# Values estimated by a neural network for possibly hypothetical materials

At the ML-r2SCAN+rVV10 level, the (010) surface of Sr3Ge2As4 (C2/c) (from the bulk band edges) shows an ionization potential of 3.9 eV.
According to an ML model of the study of adsorption in HSE06+D4 (starting from r2SCAN's structures), a (11-21)-oriented surface of cerium nickel nitride CeNiN2 (No. 189) has an adsorption energy of CO by HSE06+D4 of -1.9 eV.
At the ML-r2SCAN+U level, the manganese aluminum oxide MnAl2O4 (No. 227) (calculated at 300 K) shows an isotopically pure lattice thermal conductivity of 20 W/(m K).
At the ML-r2SCAN+rVV10 with HSE06 band edges level, the BeTe(111)B (F-43m)/CuInSe2(103) (I-42d) interface shows a valence offset (film less substrate) of 0.0 eV.